Calculated results with some random noise added

[approximate HSE06] zinc-blende ZnSe, vacancy on the selenium site beside indium replacing a zinc atom: complex binding energy with E_F at the conduction band's bottom = 2.01 eV
[approximate HSE06] theta-Al2O3 (space group C2/m), V_Al-V_O complex: stabilization energy of the pair in v_Al(0) + v_O(+2) → v_Al–v_O(+2) = 1.31 eV